Hf2Rh5PtB (P4/mmm) by ML-r2SCAN, quasi-harmonic to first order => mean linear thermal expansion at 300 K by r2SCAN 8 10⁻⁶/K
In4Nb8N5 (R-3m, rhombohedral) by ML-r2SCAN, quasi-harmonic to first order => mean linear thermal expansion at 300 K by r2SCAN 8 10⁻⁶/K
Ba3SrSi4O12 (P4/mbm) by ML-r2SCAN, quasi-harmonic to first order => mean linear thermal expansion at 300 K by r2SCAN 9 10⁻⁶/K
CuIn2AsTe2 (I-4m2) by ML-r2SCAN+rVV10 => mean linear thermal expansion at 300 K 7 ppm/K
DyPaO4 (I41/amd) by ML-r2SCAN, quasi-harmonic to first order => mean linear thermal expansion at 300 K by r2SCAN 9 10⁻⁶/K
ZrMgN (P4/nmm, tetragonal) by ML-r2SCAN, quasi-harmonic to first order => mean linear thermal expansion at 300 K by r2SCAN 9 10⁻⁶/K
InPt2Ba6 (P1, triclinic) by ML-DFT-r2SCAN => mean linear thermal expansion at 300 K 17 ppm/K
Sn5MgSb3 (P63/mcm) by ML-DFT-r2SCAN => mean linear thermal expansion at 300 K 19 ppm/K